Surrogate-model predictions

compound; theory; remark; result
CoGe2(201) [Cmce] grown on Sr(0001) [P63/mmc]; ML-r²SCAN+rVV10; -; separation work 1.94 J m⁻²
NdAlO3(11-20) [R-3c] grown on B6P(10-11) [R-3m]; ML-r²SCAN+rVV10; -; separation work 2.32 J m⁻²
Im-3 IrP3(100) on Pnma SrHfO3(010); ML-r²SCAN+rVV10; -; separation work 1.13 J m⁻²
CaS(100) [Fm-3m] grown on NaErS2(0001) [R-3m]; ML-r²SCAN+rVV10; -; separation work 0.34 J m⁻²
V3Sb(100) [Pm-3n] grown on LaRh2(100) [Fd-3m]; ML-r²SCAN+rVV10; -; separation work 3.87 J m⁻²
Fd-3m MgCu2(100) on P63/mmc NbSe2(0001); ML-r²SCAN+rVV10; -; separation work 1.55 J m⁻²
Ta(110) on BaF2(110) (fluorite structure); ML-r²SCAN+rVV10; this method failed a lab check: a work of adhesion's change between two substrates; ideal work of separation (W_sep) 0.69 J m⁻²
Co(111) [Fm-3m] grown on BaNb7O9(001) [P4/mmm]; ML-r²SCAN+rVV10; -; separation work 1.68 J m⁻²